Crystal; Space group; Theory; Resistivity times mean free path [×10⁻¹⁶ Ω m²]
Mg2ZnAl; Fm-3m; ML-DFT-r2SCAN; 8.0
B2 Pt1 Rh1; C2/m, monoclinic; ML-DFT-r2SCAN; 18.6
Sc2BeGe3; Cm; ML-DFT-r2SCAN; 22.5
C1 Fe2 Ga2 La1; P4/mmm, tetragonal; ML-DFT-r2SCAN; 25.5
Hf1 Mn1 Pt1 Ti1; F-43m, cubic; ML-DFT-r2SCAN; 12.8
Ca3 La4 Y7; Fdd2, orthorhombic; ML-DFT-r2SCAN; 48.1
SrRh6As4; P-6m2; ML-DFT-r2SCAN; 20.0
Au8 Ge1 Rh12 Sb3; I4/m, tetragonal; ML-DFT-r2SCAN; 15.0